Nb₂AlC in contact with CdSe(101̄0) was studied in ML-DFT-r2SCAN, where its interfacial energy σ equals 0.03 J/m^2.
Th₂Ge₃Te (space group Ama2, orthorhombic) was studied in ML-DFT-r2SCAN, where its ρ(300 K) equals 48 micro-ohm cm.
Within ML-r2SCAN+rVV10 with HSE06 band edges, Bi(0001) on Li2SiO3(100) (lithium metasilicate structure) is found to have an n-type Schottky barrier height of 4.10 eV.
Within ML-DFT-r2SCAN, ordered Si₀.₅Ge₀.₅F₃ (space group R3̄, rhombohedral) is found to have a B0 of 25.5 GPa.